Estimates, from a fitted model

For each compound: ML-estimated work function [eV]; ML-estimated highest phonon frequency [cm^-1]
GdC is 2.8 610
Ge<sub>2</sub>Se is 4.8 271
H<sub>6</sub>I<sub>3</sub>NSiSr is 4.5 2357
Eu<sub>0.99</sub>Sr<sub>0.01</sub>Ni<sub>1.95</sub>As<sub>2</sub> is 3.5 255
RhSi2 is 4.8 346
SbSe is 5.0 199
NiSc<sub>2</sub> (R-3m) is 3.3 255
La0.3Ce0.7B5.86 is 2.4 1254
BrTeYb is 4.5 166
Bi<sub>1.85</sub>Sb<sub>0.15</sub>Te<sub>1.85</sub>Se<sub>1.15</sub> (R-3m) is 5.1 157
Sr<sub>0.91</sub>La<sub>0.09</sub>B<sub>6</sub> is 3.0 1247
DyCs4 is 1.8 136
NiMoC2 is 4.8 830
W<sub>0.75</sub>V<sub>0.25</sub>Te<sub>2</sub> is 4.8 264
Co<sub>2</sub>NaSb<sub>2</sub> is 3.3 274
Yb<sub>0.9</sub>Er<sub>0.1</sub> is 2.6 128